Q: What does ML-r²SCAN give for a CaBiReO$_{6}$(100) slab in P$\bar{4}$2$_{1}$m?
A: The ionization potential (IP) is 7.24 eV.

Q: What does ML-r2SCAN with HSE06 band edges give for yttrium on the strontium site (Y$_{\mathrm{Sr}}$) in CsSr$_{4}$YAs$_{4}$ in Pmn2$_{1}$ (growth conditions giving the lowest defect formation energy) (remark: further charges may be stable)?
A: The formation energy with the Fermi level at midgap is 0.27 eV.

Task: estimate the ML-r2SCAN+rVV10 result for cubic ZnSe(110)/cubic K$_{2}$S(110) (remark: this method failed a lab check).
Answer: work of separation 0.68 J/m²

Q: What does ML-HSE give for cobalt substituting for zinc (Co$_{\mathrm{Zn}}$) in RbZn$_{2}$(HPO$_{4}$)(PO$_{4}$) in P$\bar{1}$ (remark: further charges may be stable)?
A: The acceptor level (0/-1) above E$_{v}$ is 5.31 eV.